Machine-learning estimates for real and hypothetical materials (not calculations).

Calculations on GeAsTeS glass (atomic ratio Ge:As:Te:S = 14:37:8:41) with ML-r²SCAN with HSE06's shift (remark: a learned potential made the glass; this method failed a lab check) yield a predicted Tauc gap of 1.45 eV. Calculations on monoclinic La₂Ru₂Al₂C in #12 with ML-r²SCAN yield an energy of formation of -0.54 eV per atom. With ML-r²SCAN+U on a learned potential's paths, we obtain for V_{Ag} migration in orthorhombic Ag₂NiScH₇ in #44 (ion charge: 1, path: the easiest) a migration barrier of 0.49 eV. Calculations on β-Al₀.₇₅In₀.₅Ga₀.₇₅O₃/β-(InₓGa₁₋ₓ)₂O₃ (x = 0.25) grown on β-Al₀.₅Ga₁.₅O₃(2̄01) with an ML model of a dielectric-dependent hybrid + SOC (remark: this method failed a lab check) yield a hole barrier from the first layer into the second of -0.03 eV. Calculations on tetragonal K₂CaMgSb₂ in #115 with ML-r²SCAN+rVV10 yield an energy of formation of -0.86 eV per atom. Calculations on the (001) surface plane of tetragonal NaNi₂SiTe₂Br₃ in #81 with ML-r²SCAN yield a surface energy of 0.09 J/m². Calculations on a-Ni₀.₆₃Ti₀.₀₅N₀.₃₂ with ML-r²SCAN (remark: a learned potential made the glass) yield a density of 6.90 g/cm³. With ML-GW (G0W0@r²SCAN), we obtain for trigonal Si₂O(BO₃)₂ in #150 a predicted band gap of 9.81 eV. With ML-HSE06 + SOC, we obtain for InₓGa₁₋ₓAs (x = 0.875)/HgₓMg₁₋ₓS (x = 0.5625) grown on Ge(110) (remark: this method failed a lab check) an electron barrier from the first layer into the second of -0.11 eV. Calculations on a F atom occupying a S lattice site in olivine Er₂ZnS₄ with an ML model of the study of a defect (r²SCAN, against HSE06's band edges) (remark: further charges may be stable) yield a defect's formation energy in mid-gap, under the growth that favours it of 0.60 eV. With ML-HSE06 + SOC, we obtain for Si/Si₁₋ₓGeₓ (x = 0.21875) grown on Si₀.₅Ge₀.₅(001) (remark: this method failed a lab check) an electron barrier from the first layer into the second of 0.18 eV. Calculations on HfPd on amorphous ZrO2 with ML-r²SCAN (remark: a learned potential made the glass; this method failed a lab check) yield an effective work function of 3.75 eV.